compound; space group; functional; ρ0λ product [×10⁻¹⁶ Ω m²]
Mg₄InC₂As; P-6m2; ML-r2SCAN meta-GGA; 28
YGa₆; P4/nbm; ML-r2SCAN meta-GGA; 27
Zn₃Al₄; C2/m; ML-r2SCAN meta-GGA; 7
Zr₃TaC₄; Pm-3m; ML-r2SCAN meta-GGA; 15
Ho₂HgPb₃Au; Cmc2₁; ML-r2SCAN meta-GGA; 26
Mg₂Al₂Sn; C2/c; ML-r2SCAN meta-GGA; 14
CaLaCu10; Pmmm; ML-r2SCAN meta-GGA; 12
BaCo₂SbAs; P4/nmm; ML-r2SCAN meta-GGA; 20